Machine-learning estimates (not simulated directly):

[ML-DFT (r2SCAN)] amorphous SiO2/HfO2 with a mixed-oxide dipole layer (75% Gd, 25% Mg) (remark: a learned potential made the glass; this method failed a lab check; the HfO2 is largely crystalline): threshold shift = -0.439 V
[ML-DFT (r2SCAN)] amorphous SiO2/HfO2 with an oxide layer of 75% Sr and 25% Hg (remark: a learned potential made the glass; this method failed a lab check; the HfO2 is largely crystalline): threshold shift = -1.199 V
[ML-DFT (r2SCAN)] amorphous SiO2/HfO2 with an oxide layer of 75% Ga and 25% Pr (remark: a learned potential made the glass; this method failed a lab check; the HfO2 is largely crystalline): threshold shift = -0.135 V
[ML-DFT (r2SCAN)] amorphous SiO2/HfO2 with a mixed-oxide dipole layer (75% Eu, 25% Sc) (remark: a learned potential made the glass; this method failed a lab check; the HfO2 is largely crystalline): threshold shift = -0.346 V
[ML-DFT (r2SCAN)] amorphous SiO2/HfO2 with a mixed-oxide dipole layer (50% Be, 50% Ce) (remark: a learned potential made the glass; this method failed a lab check; the HfO2 is largely crystalline): threshold shift = -0.318 V
[ML-DFT (r2SCAN)] amorphous SiO2/HfO2 with a mixed-oxide dipole layer (75% Y, 25% Pb) (remark: a learned potential made the glass; this method failed a lab check; the HfO2 is largely crystalline): threshold shift = -0.564 V
[ML-DFT (r2SCAN)] amorphous SiO2/HfO2 gate stack with 10.9×10¹⁴ cations/cm² in its TeO_x dipole layer (remark: a learned potential made the glass; this method failed a lab check; the HfO2 is largely crystalline): threshold shift = -0.913 V
[ML-DFT (r2SCAN)] amorphous SiO2/HfO2 with a mixed-oxide dipole layer (50% Ta, 50% Nb) (remark: a learned potential made the glass; this method failed a lab check; the HfO2 is largely crystalline): threshold shift = -0.222 V
[ML-DFT (r2SCAN)] amorphous SiO2/HfO2 with an oxide layer of 50% Sr and 50% Zr, at 10.9×10¹⁴ cations/cm² (remark: a learned potential made the glass; this method failed a lab check; the HfO2 is largely crystalline): threshold shift = -0.695 V
[ML-DFT (r2SCAN)] amorphous SiO2/HfO2 with a mixed-oxide dipole layer (50% Al, 50% Mg) (remark: a learned potential made the glass; this method failed a lab check; the HfO2 is largely crystalline): threshold shift = -0.129 V
[ML-DFT (r2SCAN)] amorphous SiO2/HfO2 with an oxide layer of 75% La and 25% Cs (remark: a learned potential made the glass; this method failed a lab check; the HfO2 is largely crystalline): threshold shift = -0.960 V
[ML-DFT (r2SCAN)] amorphous SiO2/HfO2 with a mixed-oxide dipole layer (50% Eu, 50% Sr) (remark: a learned potential made the glass; this method failed a lab check; the HfO2 is largely crystalline): threshold shift = -0.844 V
[ML-DFT (r2SCAN)] amorphous SiO2/HfO2 with an oxide layer of 75% W and 25% Ag (remark: a learned potential made the glass; this method failed a lab check; the HfO2 is largely crystalline): threshold shift = -0.519 V
[ML-DFT (r2SCAN)] amorphous SiO2/HfO2 with an oxide layer of 50% In and 50% Ca (remark: a learned potential made the glass; this method failed a lab check; the HfO2 is largely crystalline): threshold shift = -0.581 V
[ML-DFT (r2SCAN)] amorphous SiO2/HfO2 with an oxide layer of 75% Sn and 25% Dy (remark: a learned potential made the glass; this method failed a lab check; the HfO2 is largely crystalline): threshold shift = -0.101 V
[ML-DFT (r2SCAN)] amorphous SiO2/HfO2 with an oxide layer of Zr (remark: a learned potential made the glass; this method failed a lab check; the HfO2 is largely crystalline): threshold shift = -0.091 V
[ML-DFT (r2SCAN)] amorphous SiO2/HfO2 with a mixed-oxide dipole layer (50% Rb, 50% Tb) (remark: a learned potential made the glass; this method failed a lab check; the HfO2 is largely crystalline): threshold shift = -1.210 V
[ML-DFT (r2SCAN)] amorphous SiO2/HfO2 with an oxide layer of 75% Sn and 25% Cs (remark: a learned potential made the glass; this method failed a lab check; the HfO2 is largely crystalline): threshold shift = -0.562 V
[ML-DFT (r2SCAN)] amorphous SiO2/HfO2 with an oxide layer of 50% Al and 50% Lu (remark: a learned potential made the glass; this method failed a lab check; the HfO2 is largely crystalline): threshold shift = -0.091 V
[ML-DFT (r2SCAN)] amorphous SiO2/HfO2 with an oxide layer of 75% Nd and 25% Ga (remark: a learned potential made the glass; this method failed a lab check; the HfO2 is largely crystalline): threshold shift = -0.461 V
[ML-DFT (r2SCAN)] amorphous SiO2/HfO2 with a mixed-oxide dipole layer (75% B, 25% Po) (remark: a learned potential made the glass; this method failed a lab check; the HfO2 is largely crystalline): threshold shift = -0.756 V
[ML-DFT (r2SCAN)] amorphous SiO2/HfO2 with a mixed-oxide dipole layer (75% B, 25% Ca) (remark: a learned potential made the glass; this method failed a lab check; the HfO2 is largely crystalline): threshold shift = -0.463 V
[ML-DFT (r2SCAN)] amorphous SiO2/HfO2 interface modified by a layer of yttrium oxide (remark: a learned potential made the glass; this method failed a lab check; the HfO2 is largely crystalline): threshold shift = -0.389 V
[ML-DFT (r2SCAN)] amorphous SiO2/HfO2 with an oxide layer of 75% Ag and 25% Ce (remark: a learned potential made the glass; this method failed a lab check; the HfO2 is largely crystalline): threshold shift = -0.783 V
[ML-DFT (r2SCAN)] amorphous SiO2/HfO2 with an oxide layer of 75% Ti and 25% Ac (remark: a learned potential made the glass; this method failed a lab check; the HfO2 is largely crystalline): threshold shift = -0.238 V
[ML-DFT (r2SCAN)] amorphous SiO2/HfO2 with an oxide layer of 75% Be and 25% Sr (remark: a learned potential made the glass; this method failed a lab check; the HfO2 is largely crystalline): threshold shift = -0.315 V
[ML-DFT (r2SCAN)] amorphous SiO2/HfO2 with a mixed-oxide dipole layer (50% Tb, 50% Tl) (remark: a learned potential made the glass; this method failed a lab check; the HfO2 is largely crystalline): threshold shift = -0.804 V
[ML-DFT (r2SCAN)] amorphous SiO2/HfO2 with a mixed-oxide dipole layer (75% Mo, 25% B) (remark: a learned potential made the glass; this method failed a lab check; the HfO2 is largely crystalline): threshold shift = -0.229 V
[ML-DFT (r2SCAN)] amorphous SiO2/HfO2 with an oxide layer of 75% La and 25% Mo (remark: a learned potential made the glass; this method failed a lab check; the HfO2 is largely crystalline): threshold shift = -0.517 V
[ML-DFT (r2SCAN)] amorphous SiO2/HfO2 with an oxide layer of 50% Pr and 50% Nd (remark: a learned potential made the glass; this method failed a lab check; the HfO2 is largely crystalline): threshold shift = -0.607 V
[ML-DFT (r2SCAN)] amorphous SiO2/HfO2 with a mixed-oxide dipole layer (50% Sm, 50% Y) (remark: a learned potential made the glass; this method failed a lab check; the HfO2 is largely crystalline): threshold shift = -0.453 V